Estimates, from a fitted model

# ML-estimated θ_D [K]
Nb0.01V0.99S2 (P-3m1) | 328
Pb0.61Bi0.39 | 104
Ge1 Ir1 Tm1 | 291
NiBi2Pd | 185
Ta0.96Zr0.04 | 261
Zr2Fe0.54Ir0.46 | 236
Al3 Sb5 Zr1 | 275
Y0.62Zr0.38 | 238